Estimates for ideal, clean interfaces

hexagonal Ti₅Si₃ (10-10)/monoclinic TaON (100) stack | ML-r2SCAN+rVV10 (remark: this method failed a lab check: work of separation) | separation work: 2.96 J/m²
D0a TaNi₃ (010)/monoclinic As₂S₃ (010) stack | ML-r2SCAN+rVV10 (remark: this method failed a lab check: work of separation) | separation work: 2.6 J/m²